Surrogate-model predictions

With ML-r2SCAN+rVV10, we obtain for P4₂/mnm MgH₂ (100) covered by Fd-3m LiGa (100) (remark: this method failed a lab check: work of separation) an interface separation energy of 0.8 J/m^2.
Calculations on P6₃/mmc Ti₂GaC (0001) covered by Fm-3m LaS (100) with ML-r2SCAN+rVV10 yield an interface separation energy of 2.05 J/m^2.
With ML-r2SCAN+rVV10, we obtain for F-43m InSb (110) covered by P4/mmm TaRu (101) (remark: this method failed a lab check: work of separation) an interface separation energy of 1.92 J/m^2.
Calculations on Pnma LaCrO₃ (110) covered by Cmcm Pd₃Te₂ (010) with ML-r2SCAN+rVV10 (remark: this method failed a lab check: work of separation) yield an interface separation energy of 0.89 J/m^2.
With ML-r2SCAN+rVV10, we obtain for Pnnm RuSb₂ (010) covered by Pm-3m SrHg (110) (remark: this method failed a lab check: work of separation) an interface separation energy of 1.46 J/m^2.
With ML-r2SCAN+rVV10, we obtain for Pnma Ca₂SiO₄ (100) covered by Fd-3m LaNi₂ (100) (remark: this method failed a lab check: work of separation) an interface separation energy of 1.31 J/m^2.
Calculations on P6₃/mmc WS₂ (0001) covered by P4/mbm Hf₃Si₂ (110) with ML-r2SCAN+rVV10 (remark: this method failed a lab check: work of separation) yield an interface separation energy of 1.58 J/m^2.
Calculations on C2/c SrAl₄O₇ (001) covered by Fd-3m YRh₂ (110) with ML-r2SCAN+rVV10 (remark: this method failed a lab check: work of separation) yield an interface separation energy of 1.91 J/m^2.
With ML-r2SCAN+rVV10, we obtain for Pt3Sn(111) on MgF2(110) (rutile structure) (remark: this method failed a lab check: a work of adhesion's change between two substrates) a work of interfacial separation per unit area of 0.52 J/m^2.
With ML-r2SCAN+rVV10, we obtain for Cmce P (010) covered by I-42m V₃S (110) (remark: this method failed a lab check: work of separation) an interface separation energy of 1.87 J/m^2.
With ML-r2SCAN+rVV10, we obtain for Fm-3m ThP (100) covered by I4/mmm MoSi₂ (101) an interface separation energy of 2.13 J/m^2.
With ML-r2SCAN+rVV10, we obtain for Fm-3m Cs₂GeF₆ (111) covered by P-3m1 Ac₂O₃ (0001) an interface separation energy of 0.45 J/m^2.
With ML-r2SCAN+rVV10, we obtain for Fd-3m Bi2Ir2O7(110) on Fm-3m ScB12(110) an interface separation energy of 3.5 J/m^2.
With ML-r2SCAN+rVV10, we obtain for Fm-3m Ag (110) covered by Pnma Ru₂Si (100) an interface separation energy of 2.95 J/m^2.
With ML-r2SCAN+rVV10, we obtain for R-3m CuRhO2(01-12) on R-3m LiRhO2(10-14) an interface separation energy of 2.51 J/m^2.
With ML-r2SCAN+rVV10, we obtain for Li (110) on SnO (001) (litharge structure) (remark: this method failed a lab check: a work of adhesion's change between two substrates) a work of interfacial separation per unit area of 0.66 J/m^2.